Provenance: each value below was estimated by a machine-learned model emulating the named method, and none was calculated or measured. Some random noise has been added.

The ML-r2SCAN number for the relaxed separation energy per unit area of an interface holding 1.57 ML of O between Bi(0001) and LaB6(111) (calcium hexaboride structure) (remark: not checked against measurements) is 0.2 J/m2.
The ML-r2SCAN+rVV10 number for the interfacial work of separation (both surfaces relaxed, impurity retained by the one that binds it more strongly) of NiAl(110) deposited over an amount of F equivalent to 0.44 ML on MnP-type NiSi(111) (remark: this method has passed no lab check, and failed one on pairs that react) is 1.4 J/m².
The value we adopt for the ML-r2SCAN+rVV10 work of adhesion (energy per area to part the interface into relaxed surfaces, leaving the impurity where the energy is lower) of the Rh(001)-on-β-gallia-type Ga2O3(100) interface carrying an amount of Cl equivalent to 0.56 ML (remark: this method failed a lab check: a work of adhesion's change between two substrates) is about 0.44 J/m2.
The predicted relaxed work of adhesion for a layer of NiAl(110) on a substrate of rhombohedral perovskite-type LaAlO3(10-10) with N at an areal density of 2.9 nm^-2 sandwiched between them (remark: this method failed a lab check: a work of adhesion's change between two substrates), using ML-r2SCAN+rVV10, is about 1.2 J/m2.
